Estimates, from a fitted model

# ML-estimated second-order elastic constant C11 [gigapascals]; ML-estimated highest zone-center phonon frequency [cm-1]; ML-estimated energy of formation [eV/atom]
Al2Tc3Ge3O12: 309 880 -2.11
Zr0.85Ti0.15: 140 190 -0.06
ZrFe0.6Co1.4: 217 290 -0.35
V2Y2Nb2Al6Ag: 201 370 -0.38
Ca0.99Pr0.01F2.0053: 163 340 -4.25
SnP2: 108 390 -0.13
K0.3Na0.7F: 87 280 -2.97
Mg0.1PbNb0.9O3: 165 820 -2.29